{"formula": "Ca0.5Pb0.5Zr0.75Hf0.25O3/Ba0.5Pb0.5Hf0.75Ti0.25O3 heterostructure grown on Sr0.5Ca0.5TiO3(001)", "xc": "an ML model of a dielectric-dependent hybrid with spin–orbit coupling", "remark": "this method failed a lab check", "hole barrier from the first layer into the second [eV]": 0.50}
{"formula": "Pb2Ti3O8", "sg": "P21/m", "xc": "ML-r2SCAN+rVV10", "formation energy [eV per atom]": -2.75}
{"formula": "AlTiV2O6", "sg": "R3", "xc": "ML-HSE06", "formation energy [eV per atom]": -2.92}
{"formula": "Mg2Co2Ga", "sg": "P4/mbm", "xc": "ML-r2SCAN", "predicted band gap [eV]": 0.00}
{"formula": "CaCuGe3", "sg": "I4mm", "xc": "ML-r2SCAN", "resistivity at 300 K [μΩ cm]": 19.0}
{"formula": "ordered Mg0.8Zn0.2S", "sg": "I4/m", "xc": "ML-r2SCAN, quasi-harmonic to first order", "mean linear thermal expansion at 300 K by r2SCAN [10⁻⁶/K]": 16.6}
{"formula": "PrNi5Ge5B", "sg": "C2", "xc": "ML-r2SCAN", "shear modulus [GPa]": 64}
{"formula": "Ca7Ga16Cu3Au6", "sg": "Aea2", "case": "(131) slab", "xc": "ML-r2SCAN", "adsorption energy of H by r2SCAN [eV]": -0.37}